tetragonal Y3Co2Si4Tc12Sn2(103) surface (space group P4/mmm) | ML-DFT-PBEsol | electron work function 4.20 eV
monoclinic W-Nb-Mo compound W5Nb5Mo2(001) surface (space group P2/m) | ML-DFT-r2SCAN | electron work function 4.59 eV
trigonal zirconium vanadium telluride Zr3VTe4(10-11) surface (space group P-3m1) | ML-DFT-r2SCAN | electron work function 3.82 eV
orthorhombic Ho-Al-Ga compound Ho2AlGa2(103) surface (space group Immm) | ML-DFT-r2SCAN | electron work function 3.80 eV
orthorhombic Y-Rh-Zn compound Y2Rh2Zn(011) surface (space group Immm) | ML-r2SCAN+rVV10 | electron work function 3.52 eV
tetragonal lanthanum zirconium iron silicide La4ZrFe2Si8(100) surface (space group P4mm) | ML-DFT-r2SCAN | electron work function 3.53 eV
tetragonal Al-Re compound AlRe(001) surface (space group P4/nmm) | ML-DFT-r2SCAN | electron work function 3.22 eV
tetragonal scandium strontium antimonide ScSr2Sb(111) surface (space group P42/mmc) | ML-r2SCAN+rVV10 | electron work function 2.70 eV
cubic Mg-Pt-In compound Mg3Pt2In(211) surface (space group Fd-3m) | ML-DFT-r2SCAN | electron work function 3.88 eV
cubic scandium aluminum oxide Sc6Al2O(110) surface (space group Fm-3m) | ML-DFT-r2SCAN | electron work function 3.23 eV
tetragonal Sc-Ir-In compound Sc2IrIn(101) surface (space group P4/mmm) | ML-DFT-r2SCAN | electron work function 3.62 eV
orthorhombic tungsten nitride W2N3(120) surface (space group Ama2) | ML-DFT (LDA) | electron work function 5.01 eV
trigonal ordered Hf0.5Ti0.5Nb2ZnSn4(11-20) surface (space group P3m1) | ML-DFT-r2SCAN | electron work function 4.29 eV
tetragonal scandium niobium silicide Sc2NbSi2(110) surface (space group P4/mbm) | ML-DFT-r2SCAN | electron work function 3.47 eV
tetragonal molybdenum aluminum silicide MoAlSi(112) surface (space group I4mm) | ML-DFT-r2SCAN | electron work function 4.39 eV
tetragonal Na-Ba compound Na12Ba(001) surface (space group I4/mmm) | ML-DFT-r2SCAN | electron work function 2.58 eV